Estimates for ideal, clean interfaces

- tetragonal TiAlN₂(110) [rock salt (100)]/tetragonal XeF₂(101) junction: ML-estimated r2SCAN+rVV10 (remark: this method failed a lab check: work of separation) work per unit area to separate the interface into two free surfaces 3.87 J/m^2
- L12 CuAu₃(110)/half-Heusler YNiSb(110) junction: ML-estimated r2SCAN+rVV10 (remark: this method failed a lab check: work of separation) work per unit area to separate the interface into two free surfaces 2.34 J/m^2